ML-r2SCAN+rVV10 predicts that the K-Zn-Mo-Ni compound K2Zn3MoNi3 (P-1, no. 2) has an incompressibility of 35.0 GPa.
ML-HSE06 with spin–orbit coupling gives Cd0.0625Mg0.9375S0.5625Se0.125Te0.3125/In0.6875Ga0.3125As on InP(110) (remark: this method failed a lab check) a VBO (Cd0.0625Mg0.9375S0.5625Se0.125Te0.3125 relative to In0.6875Ga0.3125As) of -1.18 eV.
ML-r2SCAN gives a (0001) slab of silver tin selenide (Ag2SnSe2) (P-3m1, no. 164) a specific surface energy of 0.25 J m-2.
ML-r2SCAN+rVV10 gives amorphous Sn-Al-In-O (cation ratio Sn:Al:In = 62:26:12) (remark: a learned potential made the glass) a formation energy per atom of -2.08 eV/atom.
ML-r2SCAN+rVV10 gives ordered Cs0.2K0.8Br (Immm, no. 71) a m_e* of 0.39 m₀.
ML-r2SCAN gives a (10-10) slab of Cr-Sn compound CrSn2 (P6_222, no. 180) a work function Φ of 4.19 eV.
ML-r2SCAN predicts that amorphous Si20.6Al9.2B6.5Ta1.9O46.3N15.4 (remark: a learned potential made the glass) has an ε(0) of 6.02.
ML-r2SCAN gives the Sc-Zn-Cd-Ru compound ScZn5Cd5Ru2 (I4/mmm, no. 139) an unscreened plasma frequency of 3.98 eV.
ML-r2SCAN+rVV10 gives La2YIn3Te6 (C2/m) an incompressibility of 31.5 GPa.
ML-r2SCAN+rVV10 with HSE06 band edges predicts that the Sn(100)–KBr(001) interface has a Schottky barrier to the conduction band of 2.71 eV.
ML-r2SCAN+rVV10 predicts that rubidium gallium telluride (RbGa3Te4) (P2/m, no. 10) has a formation energy of -0.58 eV/atom.
ML-r2SCAN+rVV10 gives amorphous Ta-Te-Si-Sr-O (cation ratio Ta:Te:Si:Sr = 36:32:21:11) (remark: a learned potential made the glass) a formation energy per atom of -2.47 eV/atom.
ML-r2SCAN+rVV10 with HSE06 band edges gives the Cu3Au(111)–BeAl2O4(100) interface a Schottky barrier to the conduction band of 5.32 eV.
ML-r2SCAN+rVV10 gives ZnSnSiO5 (C2/c, no. 15) a m_e* of 0.36 m₀.
ML-r2SCAN with hybrid band edges predicts that amorphous Al2Sr2O5 on Ge (remark: a learned potential made the glass; this method failed a lab check) has an electron tunneling barrier of 2.59 eV.
ML-r2SCAN+rVV10 predicts that the In(101)–B-terminated AlB2(0001) interface (remark: this method failed a lab check) has a work of separation (WoS) of 1.54 J m-2.